Machine-learning estimates (not first-principles results):

ML-r2SCAN+rVV10 gives a MgZn2Se3(112) slab (space group Imm2, orthorhombic) (from the bulk band edges) a valence band maximum below the vacuum level of 6.15 eV. ML-r2SCAN+rVV10 gives the (0001) surface of Bi2CuO4 (space group R-3m) (from the bulk band edges) a valence band maximum below the vacuum level of 4.50 eV. ML-r2SCAN predicts that a Li3Cd2NbO6(012) slab (space group Fddd, orthorhombic) (from the bulk band edges) has a valence band maximum below the vacuum level of 5.83 eV. ML-r2SCAN predicts that the (110) surface of K4PbSnGe2 (space group I-4) (from the bulk band edges) has a valence band maximum below the vacuum level of 2.59 eV. ML-HSE06 predicts that the (0001) surface of AlP (space group P63mc) (from the bulk band edges) has a valence band maximum below the vacuum level of 5.94 eV. ML-r2SCAN predicts that a CaBi2CuO5(001) slab (space group Pnma, orthorhombic) (from the bulk band edges) has a valence band maximum below the vacuum level of 4.63 eV. ML-r2SCAN gives a RaZnP2O7(100) slab (space group P-1, triclinic) (from the bulk band edges) a valence band maximum below the vacuum level of 6.91 eV. ML-HSE06 predicts that the (101) surface of K9Hg5TlTe5 (space group P42/m) (from the bulk band edges) has a valence band maximum below the vacuum level of 3.75 eV. ML-r2SCAN+rVV10 predicts that a BiSb3Se6(10-1) slab (space group P21/m, monoclinic) (from the bulk band edges) has a valence band maximum below the vacuum level of 5.03 eV. ML-HSE06 gives a NaGaSiO4(10-11) slab (space group P63, hexagonal) (from the bulk band edges) a valence band maximum below the vacuum level of 8.07 eV. ML-r2SCAN gives the (20-1) surface of HgZnAs4 (space group C2) (from the bulk band edges) a valence band maximum below the vacuum level of 4.90 eV. ML-HSE06 predicts that the (101) surface of BaCaSi (space group Pnma) (from the bulk band edges) has a valence band maximum below the vacuum level of 2.53 eV. ML-r2SCAN+rVV10 gives a Ba3Ca2GaHgSb5(001) slab (space group P21, monoclinic) (from the bulk band edges) a valence band maximum below the vacuum level of 2.84 eV. ML-HSE06 gives a FeOsTe4(001) slab (space group P2/m, monoclinic) (from the bulk band edges) a valence band maximum below the vacuum level of 4.90 eV. ML-r2SCAN+rVV10 gives a C2H6Rb3O8P(010) slab (space group P-1, triclinic) (from the bulk band edges) a valence band maximum below the vacuum level of 5.31 eV. ML-r2SCAN gives a GdCuO2(10-12) slab (space group P63/mmc, hexagonal) (from the bulk band edges) a valence band maximum below the vacuum level of 4.62 eV. ML-r2SCAN gives the (001) surface of Bi2O2(C4O4) (space group C2/m) (from the bulk band edges) a valence band maximum below the vacuum level of 5.35 eV. ML-HSE06 predicts that the (10-11) surface of ScInFe4Ir2O12 (space group P-3m1) (from the bulk band edges) has a valence band maximum below the vacuum level of 5.48 eV. ML-HSE06 predicts that a Ra2HgWO6(112) slab (space group I4/m, tetragonal) (from the bulk band edges) has a valence band maximum below the vacuum level of 6.55 eV. ML-r2SCAN+U+rVV10 predicts that a rhombohedral CrBr3(10-17) slab (from the bulk band edges) has a valence band maximum below the vacuum level of 7.17 eV. ML-r2SCAN+rVV10 gives an AlPSe4(102) slab (space group C2/c, monoclinic) (from the bulk band edges) a valence band maximum below the vacuum level of 5.95 eV. ML-r2SCAN predicts that the (11-20) surface of PdInF5 (space group P63/mmc) (from the bulk band edges) has a valence band maximum below the vacuum level of 7.84 eV. ML-r2SCAN gives a Rb2TlScF6(21-31) slab (space group R-3, rhombohedral) (from the bulk band edges) a valence band maximum below the vacuum level of 6.22 eV. ML-r2SCAN predicts that the (01-15) surface of MgAl2O4 (space group R3m) (from the bulk band edges) has a valence band maximum below the vacuum level of 6.60 eV.